melt-quenched amorphous Zr22Bi15Sb15Te48
functional: ML-r²SCAN with HSE06's shift
remark: a learned potential made the glass; this method failed a lab check
predicted optical band gap (Tauc): 1.04 eV

crystalline TaZr/HfO2 gate stack
functional: ML-r2SCAN
remark: a learned potential made the glass; this method failed a lab check
effective workfunction Φ_eff: 3.60 eV